Approximate values from a learned model (not calculations)

| Crystal | Space group | System | Theory | Remark | Defect formation energy at the valence band maximum (q = +1) [eV] |
|---|---|---|---|---|---|
| Ni3AlF9 | Pnma | interstitial F, in the growth that favours it most | ML-r²SCAN with HSE06 band edges | further charges may be stable | 1.26 |
| Mg2B24C | P-4n2 | interstitial H, in the growth that favours it most | ML-r²SCAN with HSE06 band edges | further charges may be stable | 0.59 |
| Sr3GaN3 | P63/m, hexagonal | Dy substitutional on Sr, optimal growth conditions for forming the defect | ML-r²SCAN with HSE06 band edges | further charges may be stable | -0.85 |
| Mg4ZrN4 | P-1, triclinic | O substitutional on N, optimal growth conditions for forming the defect | ML-r²SCAN with HSE06 band edges | further charges may be stable | -1.89 |
| In2Se5 | Cc, monoclinic | antisite In on the Se sublattice, optimal growth conditions for forming the defect | ML-r²SCAN with HSE06 band edges | further charges may be stable | 0.56 |
| Bi4Se3S3 | Pmc21 | interstitial H, in the growth that favours it most | ML-r²SCAN+rVV10 with HSE06 band edges | further charges may be stable | -0.24 |
| Ga3InP4 | I-42m | P on In's site, in the growth that favours it most | ML-r²SCAN with HSE06 band edges | further charges may be stable | 0.78 |
| Ba2MgGa2P4 | C2/m, monoclinic | Te substitutional on P, optimal growth conditions for forming the defect | ML-r²SCAN with HSE06 band edges | further charges may be stable | 0.39 |
| Ba2B4Se13 | P21/c, monoclinic | Br substitutional on Se, optimal growth conditions for forming the defect | ML-r²SCAN with HSE06 band edges | further charges may be stable | 0.57 |
| ordered BeGe0.5Si0.5As2 | I-4, tetragonal | N substitutional on Ge, optimal growth conditions for forming the defect | ML-r²SCAN with HSE06 band edges | further charges may be stable | 3.38 |
| PrOBr | P4/nmm | Te on Br's site, in the growth that favours it most | ML-r²SCAN+rVV10 with HSE06 band edges | further charges may be stable | -0.19 |
| Zr2N2Se | P63/mmc, hexagonal | Br substitutional on Se, optimal growth conditions for forming the defect | ML-r²SCAN with HSE06 band edges | further charges may be stable | -0.88 |
| In3Mo4O16F | P-1, triclinic | H in an interstitial position, optimal growth conditions for forming the defect | ML-r²SCAN with HSE06 band edges | further charges may be stable | -2.52 |
| As2Se3 | P21/c, monoclinic | P substitutional on As, optimal growth conditions for forming the defect | ML-r²SCAN+rVV10 with HSE06 band edges | further charges may be stable | 0.11 |
| C20H32O6 | C2, monoclinic | antisite H on the O sublattice, optimal growth conditions for forming the defect | ML-r²SCAN with HSE06 band edges | further charges may be stable | -0.16 |
| Ba2CaO3 | P-3m1, trigonal | Li substitutional on Ca, optimal growth conditions for forming the defect | ML-r²SCAN with HSE06 band edges | further charges may be stable | 1.26 |
| LiZn(CO3)(OH) | Pmn21 | F on O's site, in the growth that favours it most | ML-r²SCAN with HSE06 band edges | further charges may be stable | -1.40 |
| As9VO25 | I-4 | W on As's site, in the growth that favours it most | ML-r²SCAN with HSE06 band edges | further charges may be stable | -1.50 |
| CuInGeSe4 | I-4, tetragonal | F substitutional on Se, optimal growth conditions for forming the defect | ML-r²SCAN+rVV10 with HSE06 band edges | further charges may be stable | 0.62 |
| CaCdSe2 | P-4m2, tetragonal | Co substitutional on Cd, optimal growth conditions for forming the defect | ML-r²SCAN+rVV10 with HSE06 band edges | further charges may be stable | -0.02 |
| BaIn2O4 | P21/c, monoclinic | Ni substitutional on In, optimal growth conditions for forming the defect | ML-r²SCAN with HSE06 band edges | further charges may be stable | 0.10 |
| Ga7P7H3Cl3 | Pmn21, orthorhombic | H vacancy defect, optimal growth conditions for forming the defect | ML-r²SCAN+rVV10 with HSE06 band edges | further charges may be stable | -0.08 |
| LiNbO3-type MgSnO3 | - | Al substitutional on Mg, optimal growth conditions for forming the defect | ML-r²SCAN with HSE06 band edges | further charges may be stable | -2.83 |
| ordered GeSe0.875S0.125 | P-1, triclinic | vanadium substitutional on Ge, optimal growth conditions for forming the defect | ML-r²SCAN+rVV10 with HSE06 band edges | further charges may be stable | 1.25 |